Estimates for ideal, clean interfaces

compound, method, remark, work per unit area to separate the interface into two free surfaces [J/m²]
film of Pr2O3(0001) (P-3m1) on Bi4O7(010) (P-1), estimated r2SCAN+rVV10, -, 1.3
Fm-3m LaH2(111) on Fm-3m NaCl(110), estimated r2SCAN+rVV10, this method failed a lab check: work of separation, 0.4
film of Nb2B3(010) (Cmcm) on Au(110) (Fm-3m), estimated r2SCAN+rVV10, -, 3.5
film of AuZn(100) (Pm-3m) on RbSmS2(10-14) (R-3m), estimated r2SCAN+rVV10, this method failed a lab check: work of separation, 1.1
film of ScPt3(100) (Pm-3m) on TiB2(10-11) (P6/mmm), estimated r2SCAN+rVV10, -, 4.2
Pnma CoB(001) on P-31c Ti6O(10-10), estimated r2SCAN+rVV10, -, 5.7
film of Mo5Ge3(101) (I4/mcm) on Ta2B(211) (I4/mcm), estimated r2SCAN+rVV10, -, 4.5
film of MgAg(100) (Pm-3m) on Tb(10-11) (P63/mmc), estimated r2SCAN+rVV10, -, 2.3